Approximate values: calculated results with some random noise added.

Approximate DFT-HSE06 top of the highest hop in which the guest moves for vacancy-mediated Sn diffusion on the Ti sublattice in anatase O2Ti (charge state -4) (remark: The r2SCAN search in 96 sites also met a path whose top is at only about 2.1 eV): about 2.89 eV.
The table lists the approximate DFT-r2SCAN segregation energy (from the interior of In0.25Ga0.75N) for Zn_Ga or Zn_In at the In0.25Ga0.75N/GaN(0001) interface (2D concentration of 2.85×10¹⁴ atoms per cm²) as about 0.07 eV.
This section concerns the Si-N pair (Si_Ga–N_P) in cubic GaP, whose binding energy (positive if they attract) (N_P(0) + Si_Ga(+1) → N_P–Si_Ga(+1)) in approximate DFT-HSE06 is about 0.02 eV.
Here the transition level above valence band (+4/+2) for C on O's site next to Si on Hf's site in HfO2 (Pca21) is given by approximate DFT-HSE06 as about 2.81 eV.
What does approximate DFT-HSE06 give for the transition level below conduction band (-2/-3) of the vacancy-P pair (V_S–P_S) in 2H-MoS2 (remark: P_S–v_S(-2) has its parts in two layers; P_S–v_S(-3) has its parts in two layers)? 0.16 eV.
Within the approximate DFT-r2SCAN approximation, the lowest energy found relative to the nearest pair (charge -1, 4.4 Å apart) for the Ta-C pair (Ta_Zr–C_O) in baddeleyite (O2Zr) takes the value about 0.7 eV.
Method: approximate DFT-r2SCAN; property: binding energy (positive if they attract) (Fe_Ga(+1) + Mg_Ga(0) → Fe_Ga–Mg_Ga(+1)); structure: the Mg-Fe pair (Mg_Ga–Fe_Ga) in β-Ga2O3 (C2/m); value: about 0.72 eV.
The approximate DFT-HSE06 functional places the binding energy (positive if they attract) (N_C(+1) + P_C(+1) + 2 e⁻ → N_C–P_C(0)) for N on C's site next to P on C's site in 4H-SiC (P63mc) at about 0.61 eV.
The entry for gallium occupying Ge or Si lattice sites at the interface of Si0.5Ge0.5 on (001)-oriented silicon (2D concentration of 1.69×10¹⁴ atoms per cm²) (remark: the alloy is an ordered stand-in) records the approximate DFT-r2SCAN partition energy (inside Si0.5Ge0.5 less inside Si) as -0.35 eV.
Within the approximate DFT-r2SCAN approximation, the migration barrier (in all three dimensions) for B migration by the interstitial mechanism in TiO2 (I41/amd, anatase, charge +3) takes the value 1.36 eV.
For tin occupying Ge or Si lattice sites at the interface of Si0.75Ge0.25 on (001)-oriented silicon (2D concentration of 1.69×10¹⁴ atoms per cm²) (remark: the alloy is an ordered stand-in), approximate DFT-HSE06 gives the segregation energy (from the interior of Si0.75Ge0.25) as 0.05 eV.
If you need the unrelaxed work of separation for Co3Hf on a zirconia substrate (remark: a learned potential made the glass), approximate DFT-r2SCAN gives about 2.7 J/m².
The value we adopt for the approximate DFT-r2SCAN activation energy of diffusion of vacancy-mediated Pt diffusion on the Ru sublattice in hcp Ru is about 5.11 eV.
Within the approximate r²SCAN+rVV10 with HSE06 band edges approximation, the electron barrier for the diplatinum silicide (101)/beryllium silicon nitride (010) interface (remark: this method failed a lab check: a barrier's change between two metals on one substrate) takes the value about 3.73 eV.
For monolayer SnSe on TiN(110) (remark: the sheet didn't stay whole; this method failed a lab check: a barrier's change between two contacts, against spectra), the approximate r²SCAN+rVV10 with HSE06 band edges hole barrier is 1.3 eV.
Going by approximate DFT-r2SCAN, the transition level above valence band (+1/0) for a vacancy of Ge next to interstitial H in rutile GeO2 (P42/mnm) (remark: the host may rearrange around v_Ge–H_i(+1); the host may rearrange around v_Ge–H_i(0); v_Ge–H_i can rearrange into a lower defect) should be 0.33 eV.
